Estimates, from a fitted model

# ML-estimated rigidity modulus [gigapascals]; ML-estimated highest Γ-point phonon frequency [cm-1]; ML-estimated melting point [K]; ML-estimated volume per atom [Å³]
Ni0.85Pd0.15 = 75 290 1600 11.56
Ta2Al19.7Pd0.5 = 57 370 1200 16.56
Zn3Al2(TiO4)3 = 81 800 1800 10.23
Mo4Nd2Pd3C3 = 64 640 1800 15.07
Ni2CuP = 57 390 1200 11.27
Al2TaNbO8 = 90 940 2000 11.47
Mn2ReO4 = 47.6 720 1600 11.74
Mn3Al2(GeO4)3 = 85 880 1800 10.37